Machine-learning estimates, not calculations

* Rh (111)/NaCl (110) (rock salt structure) interface: surrogate r2SCAN+rVV10 (remark: this method failed a lab check: a work of adhesion's change between two substrates) work of separation (WoS) 0.6 J m⁻²
* P6/mmm YSi<sub>2</sub> (11-20) on P6<sub>3</sub>/mmc Ti<sub>2</sub>GaN (0001): surrogate r2SCAN+rVV10 work of interfacial separation 3.3 J m⁻²
* I4/mcm Zr<sub>2</sub>Ni (101) on Fm-3m PbSe (110): surrogate r2SCAN+rVV10 (remark: this method failed a lab check: work of separation) work of interfacial separation 2.6 J m⁻²
* P-6m2 WC (10-10) on P-43m Cu<sub>3</sub>NbSe<sub>4</sub> (100): surrogate r2SCAN+rVV10 (remark: this method failed a lab check: work of separation) work of interfacial separation 1.1 J m⁻²
* P6/mmm NbAu<sub>2</sub> (10-10) on P2<sub>1</sub>/m Y<sub>2</sub>S<sub>3</sub> (10-1): surrogate r2SCAN+rVV10 (remark: this method failed a lab check: work of separation) work of interfacial separation 1.7 J m⁻²
* P6/mmm BaAg<sub>5</sub> (0001) on R-3m Al<sub>4</sub>C<sub>3</sub> (0001): surrogate r2SCAN+rVV10 (remark: this method failed a lab check: work of separation) work of interfacial separation 1.3 J m⁻²
* P-3m1 ZrS2(0001) on R-3m Sb2Te2Se(0001): surrogate r2SCAN+rVV10 work of interfacial separation 0.3 J m⁻²
* Pm-3m RuAl (100) on Cmcm HfGe<sub>2</sub> (021): surrogate r2SCAN+rVV10 work of interfacial separation 4.3 J m⁻²
* Pm-3m LaB<sub>6</sub> (111) on Pm-3m VTc (100): surrogate r2SCAN+rVV10 work of interfacial separation 3.3 J m⁻²
* R-3m B<sub>13</sub>C<sub>2</sub> (0001) on P6<sub>3</sub>/mmc Hf (10-11): surrogate r2SCAN+rVV10 work of interfacial separation 5 J m⁻²
* Pbcn V<sub>2</sub>C (110) on I-43d Th<sub>3</sub>P<sub>4</sub> (110): surrogate r2SCAN+rVV10 (remark: this method failed a lab check: work of separation) work of interfacial separation 3.3 J m⁻²
* Imm2 Cu2GeTe3(010) on R-3m SrNiF6(11-20): surrogate r2SCAN+rVV10 (remark: this method failed a lab check: work of separation) work of interfacial separation 0.6 J m⁻²
* Im-3m Ra (110) on P-1 HfZrO<sub>4</sub> (001) [baddeleyite (001)]: surrogate r2SCAN+rVV10 (remark: this method failed a lab check: work of separation) work of interfacial separation 0.9 J m⁻²
* CoAl (110)/ZrO<sub>2</sub> (101) (tetragonal zirconia structure) interface: surrogate r2SCAN+rVV10 (remark: this method failed a lab check: a work of adhesion's change between two substrates) work of separation (WoS) 1.3 J m⁻²
* P6<sub>3</sub>/mcm Sc<sub>5</sub>Si<sub>3</sub> (10-10) on I4/mmm Y<sub>2</sub>BiO<sub>2</sub> (103): surrogate r2SCAN+rVV10 work of interfacial separation 2.1 J m⁻²
* Ce(001) on Ti-ended Ti3SiC2(0001) (312 MAX structure): surrogate r2SCAN+rVV10 (remark: this method has passed no lab check, and failed one on pairs that react) work of separation (WoS) 2.8 J m⁻²
* P4/mmm TaRu (110) on Fm-3m KCl (100): surrogate r2SCAN+rVV10 (remark: this method failed a lab check: work of separation) work of interfacial separation 0.7 J m⁻²
* Cmcm ScSi (010) on I4<sub>1</sub>/amd Sn (100): surrogate r2SCAN+rVV10 work of interfacial separation 1.7 J m⁻²
* Pnma YAlO<sub>3</sub> (100) on R-3m Sr<sub>3</sub>P<sub>2</sub>O<sub>8</sub> (01-12): surrogate r2SCAN+rVV10 work of interfacial separation 1.8 J m⁻²
* I4/m CsAgO(100) on I41/amd YVO4(110): surrogate r2SCAN+rVV10 work of interfacial separation 0.7 J m⁻²
* P6/mmm LaCu2(10-10) on Fm-3m CoSi2(110): surrogate r2SCAN+rVV10 work of interfacial separation 3.1 J m⁻²
* Pm-3m SmRh (111) on P6<sub>4</sub>22 TaSi<sub>2</sub> (0001): surrogate r2SCAN+rVV10 work of interfacial separation 3.9 J m⁻²
* I4/mcm Ta<sub>2</sub>Si (101) on Im-3m W (111): surrogate r2SCAN+rVV10 work of interfacial separation 5.1 J m⁻²
* R-3c GaF<sub>3</sub> (10-14) on F-43m ZnSe (110): surrogate r2SCAN+rVV10 work of interfacial separation 0.7 J m⁻²